Please note that all values here are machine-learned estimates of the indicated method's results, not actual calculations or measurements. Some random noise has been added.

For a Pt interstitial defect next to a Sc interstitial defect in 3C-gallium monophosphide, the E_b (neutral defects, energy cost of separating the pair) at the ML-hybrid DFT (HSE06) level of theory is 1.19 eV.
Method: ML-r²SCAN+rVV10; property: relaxed interfacial work of separation; structure: Sb(0001) deposited over a sheet density of 1.3e15 Ti atoms per cm² on La2SiO5(100) (remark: this method failed a lab check: a work of adhesion's change between two substrates); value: 0.3 J m-2.
If you need the pair binding energy (neutral pair from neutral constituents, energy cost of separating the pair) for a nearest-neighbor Si_Y–H_i pair in cubic yttria (Ia-3, No. 206), ML-hybrid DFT (HSE06) gives 1.1 eV.
Modelling the NiAs (NiAs type)/SiGe(100) interface with substitutional Bi (remark: an idealized interface) with ML-DFT (r2SCAN), one finds that the interfacial dopant segregation energy is about -1.7 eV.
Entry for the TiAl(101)/polar orthorhombic hafnia-type ZrO2(210) interface with 0.56 ML of Mn (remark: not checked against measurements): ML-DFT (r2SCAN) relaxed film-substrate work of separation = about 1.6 J m-2.
In ML-hybrid DFT (HSE06), the pair binding energy (energy released on pairing) for neutral pair from neutral constituents associated with a bromine–molybdenum defect pair (Br<sub>S</sub>–Mo<sub>i</sub>) in 2H-molybdenum(IV) sulfide is 0.5 eV.
Density functional theory with ML-DFT (r2SCAN) puts the interface segregation energy (referenced to the dopant inside the semiconductor, negative if the best interface site attracts it) for Al at an interstitial site located at the Ge(100)/YGe (CrB type) boundary (remark: an idealized interface) at -2.3 eV.
When Mg at a site normally held by Si at the buried interface of a-Al0.6Ti0.4O1.7-covered Si(100) (remark: an idealized interface; a learned potential made the glass) is treated with ML-DFT (r2SCAN), the segregation energy (minimum dopant energy over interface sites minus its energy within the semiconductor) is -1.6 eV.
In this work, the interface segregation energy (lowest-energy interface site minus semiconductor bulk site) for Ga substituting for Si at the junction of CoSi2 (fluorite type) and Si(111) (remark: an idealized interface) at the ML-DFT (r2SCAN) level is -0.7 eV.
The value we adopt for the ML-hybrid DFT (HSE06) complex binding energy for neutral pair from neutral constituents (energy released on pairing) of the $\mathrm{Sn_{N}}$-$\mathrm{Mn_{i}}$ complex in sinoite (disilicon dinitride oxide) is 4.8 eV.
For substitutional Ga at the boundary between SiGe(100) and a film of a-Hf0.9Si0.1O1.45N0.36 (remark: an idealized interface; a learned potential made the glass), the segregation energy per atom (most stable interface position minus a position inside the semiconductor) expected from ML-DFT (r2SCAN) is 0.1 eV.
As for Al3Sc(111) bonded to 4H-type SiC(11-20) with 12.1 C atoms per square nanometre in between (remark: this method failed its lab check), the work of separation after relaxation with ML-r²SCAN+rVV10 comes out at 2.5 J m-2.
We report the ML-hybrid DFT (HSE06) pairing energy (positive if bound) for neutral defects for a Pt–Pt defect pair (Pt_Si–Pt_i) in zinc-blende Si0.5Ge0.5 (F-43m, cubic, an ordered alloy) as 1.2 eV.
For As on Ge's site next to interstitial Au in zinc-blende SiGe (F-43m, an ordered alloy), we find the ML-hybrid DFT (HSE06) E_b for neutral pair from neutral constituents (positive = bound) to be 0.4 eV.
Note that the ML-hybrid DFT (HSE06) binding energy E$_b$ (neutral defects, energy cost of separating the pair) for the C-Ga pair (C$_\text{i}$–Ga$_\text{Zr}$) in monoclinic zirconia (P2$_1$/c, monoclinic) is 2.1 eV.
